Estimates from a network trained on simulations (not simulated directly).

We ran ML-r2SCAN on Au5Mg4Sr [P4/mmm, tetragonal] and found that its reflectivity at 633 nm is 77.8 %.
We ran ML-r²SCAN+U on Mn2SnSiO6 [Pm] and found that its spontaneous magnetization is 0.000 T.